| compound | theory | remark | unrelaxed work of separation [J/m^2] |
|---|---|---|---|
| Ta3Sc on a HfO2 substrate, with 2 O/nm² at the interface | ML-r2SCAN | a learned potential made the glass | 3.8 |
| Hf3Ni on a HfO2 substrate, with 2 O/nm² at the interface | ML-r2SCAN | a learned potential made the glass | 3.9 |
| HfSi on a HfO2 substrate | ML-r2SCAN | a learned potential made the glass | 2.5 |
| ReW on a HfO2 substrate | ML-r2SCAN | a learned potential made the glass | 3.0 |